Surrogate-model predictions

[ML-r²SCAN+rVV10] Ta₂C(0001) deposited on KMgF₃(100) (remark: this method failed a lab check: work of separation): work of separation = 0.91 J m-2
[ML-r²SCAN+rVV10] Pm-3n Nb3Te(110) on Fm-3m NdN(100) (remark: this method failed a lab check: work of separation): work of separation = 2.49 J m-2